Neural-network predictions for known or invented materials (not calculations).

(1 2 0)-oriented Sb<sub>3</sub>PO<sub>6</sub> surface (space group P2<sub>1</sub>) / ML-r2SCAN+rVV10 / γ<sub>surf</sub> 0.40 J/m²
Ca<sub>11</sub>TiAl<sub>9</sub>O<sub>31</sub> (space group C2/c) / ML-r2SCAN+U+rVV10 / predicted band gap 0.44 eV
SbAs (space group C2/m), (201) surface / ML-DFT-r2SCAN / work function Φ 4.45 eV
trimolybdenum phosphide contact to gallium nitride (10-10) / ML-r2SCAN with HSE06 band edges (remark: this method failed a lab check) / E<sub>c</sub> − E<sub>F</sub> at the interface 0.89 eV
MgBeTe2 (space group I-42d), (111) surface / ML-DFT-r2SCAN / γ<sub>surf</sub> 0.51 J/m²
InGaP (In fraction 0.75)–In<sub>0.0625</sub>Al<sub>0.3125</sub>Ga<sub>0.625</sub>P heterointerface, strained to InP (110) / ML-HSE06 + spin-orbit coupling (remark: this method failed a lab check) / valence band offset (In<sub>0.75</sub>Ga<sub>0.25</sub>P relative to In<sub>0.0625</sub>Al<sub>0.3125</sub>Ga<sub>0.625</sub>P) -0.11 eV
single-layer α-In<sub>2</sub>Se<sub>3</sub> (octahedral indium down) contacted by gallium(010) / ML-r2SCAN+rVV10 with HSE06 band edges (remark: this method failed a lab check) / E<sub>c</sub> − E<sub>F</sub> at the interface -0.27 eV
LiNbAlInN4 (space group Pm) / ML-DFT-HSE06 / predicted band gap 3.42 eV
fluorite calcium fluoride (111)/rock-salt sodium iodide (110) heterointerface / ML-r2SCAN+rVV10 with HSE06 band edges / valence band offset (CaF<sub>2</sub> relative to NaI) -3.86 eV
(0 1 0)-oriented C<sub>10</sub>H<sub>12</sub>FeN<sub>6</sub>O<sub>2</sub>ThP<sub>4</sub> surface (space group P-1), from the bulk band edges / ML-r2SCAN+rVV10 / IP 5.35 eV
BaHfAg4 (space group Cmmm) / ML-DFT-r2SCAN / free-carrier plasma frequency 3.53 eV
Na2MgSiSe4 (space group P-43n) / ML-DFT-r2SCAN / predicted band gap 2.99 eV
DyBe<sub>4</sub>ZnHO<sub>7</sub> (space group P-1) / ML-DFT-r2SCAN / effective mass of holes 2.84 m_0
LaCu<sub>2</sub>B<sub>2</sub>F<sub>14</sub> (space group P-1) / ML-DFT-HSE06 / predicted band gap 1.66 eV
YIr<sub>2</sub>B<sub>2</sub> (space group P4/nmm) / ML-DFT-r2SCAN / predicted band gap 0.00 eV
K in Ir at 800 K / ML-DFT-r2SCAN / Gibbs free energy of grain boundary segregation -2.09 eV